Estimates only: a machine-learned model predicted what each named method would give, and no value below is a calculation or measurement. Some random noise has been added.

For the segregation energy per dopant atom of one H atom in an interstitial position at the interface of germanium (110) with an overlayer of hafnium monosilicide (remark: an idealized interface), ML-predicted DFT (r2SCAN) yields -1.37 eV.
The segregation energy obtained with ML-predicted DFT (r2SCAN) for H at an interstitial site where platinum (fcc) meets germanium (110) (remark: an idealized interface) is about -0.8 eV.
Note that the ML-predicted DFT (r2SCAN) segregation energy per dopant atom for As on the Si sublattice at the boundary between silicon (111) and a film of NbAu2 (remark: an idealized interface) is -0.60 eV.
Checked the ML-predicted DFT (r2SCAN) energy of segregation (dopant at the optimal interface site minus dopant in the semiconductor) for TiZrO4 on germanium (001) with one Se atom in place of a host Ge atom at the interface (remark: an idealized interface; a learned potential made the glass) and got -1.54 eV.
Modelling a single In atom replacing Ge at the buried interface of tungsten digermanide (MoSi2 type)-covered germanium (111) (remark: an idealized interface) with ML-predicted DFT (r2SCAN), one finds that the segregation energy (final minus initial energy as the dopant leaves the semiconductor interior for the best interface site) is -1.0 eV.
Estimated segregation energy (minimum dopant energy over interface sites minus its energy within the semiconductor) for Cl at an interstitial site in the interfacial region of molybdenum/silicon (110) (remark: an idealized interface) (ML-predicted DFT (r2SCAN)): about -2.15 eV.
For a system consisting of an interface between Pt2Sn3 (relaxed from COD 1522860) and silicon (110) containing interstitial Li (remark: an idealized interface), the ML-predicted DFT (r2SCAN) segregation energy (minimum dopant energy over interface sites minus its energy within the semiconductor) is -0.6 eV.
Here the segregation energy (energy change on moving the dopant from inside the semiconductor to its most stable interface site) for the Ti3Rh5 (relaxed from COD 1523696)/SiGe (110) interface with a substitutional Zn atom (remark: an idealized interface) is given by ML-predicted DFT (r2SCAN) as -1.0 eV.
